Estimates, from a fitted model

For each compound: ML-estimated band gap [eV]; ML-estimated coefficient of thermal conductivity [W/(m K)]; ML-estimated highest Γ-point phonon frequency [cm-1]; ML-estimated formation enthalpy [eV/atom]
BiCo2Ga2NdO9, 1.94 2.18 720 -2.02
Na2SrTa2O7, 3.85 2.01 854 -2.97
ErNi0.96As0.1Sb0.9 [F-43m], 0.18 3.08 201 -0.96
In0.2Ga0.8P, 2.24 20.0 377 -0.48
BaGa0.5Al0.5O2, 3.95 1.84 768 -2.87
CoLaOS, 0.98 2.67 479 -2.19
Bi8Hg3S20Sb2Tl4, 1.16 0.463 307 -0.33
Cd4Sb2.75P0.25, 0.41 0.81 228 -0.08
Cu2GeSe2.59S0.41 [Imm2], 0.99 1.24 343 -0.30
Sn0.001Ge0.999Te, 0.62 1.90 132 -0.24
HfSe0.5S1.5, 1.69 5.7 321 -1.71
F12In2O3Ru3, 1.65 1.86 818 -2.05
Nd2O10Rb2Ti3, 3.39 1.68 836 -3.28
AgCd2GaSe4, 1.44 1.24 241 -0.60
Mg2V1.9Ni0.1W2O11, 1.84 4.24 892 -2.55
Nb2Bi2Zn0.8Pd0.2O9, 2.64 1.22 883 -2.14
NaLu3HCl3O4, 5.83 2.20 1383 -2.98
zinc nitride fluoride (Zn2NF), 3.28 6.3 638 -1.15
CeGe4S7Y [P63mc], 1.31 0.96 347 -1.10
Co3K2Li4N4O12, 2.69 1.64 1245 -1.18
Hf0.8Sn0.2Cl4H4O2, 4.57 1.18 2606 -1.48
Al32Ir6S21, 1.83 6.9 451 -0.93
AlBa2SmTe5 [Cmc21], 1.43 0.57 295 -1.54
Na0.9K0.1FeS2, 1.22 3.53 398 -0.89
AgBr6InRb2, 2.41 0.54 199 -1.35
InSeSi, 1.48 7.7 417 -0.47
Ir0.02Rh1.98O3, 1.61 19.2 649 -0.88
Pd0.1Mg0.9Cl2 [R-3m], 3.42 2.68 370 -2.02
Ge2P3Rb, 1.38 4.89 420 -0.30
Li2HfWO6, 3.89 3.32 900 -2.78
K3SrMnN3, 0.86 2.00 869 -0.47
Fe3In2SSe5, 0.87 1.84 331 -0.52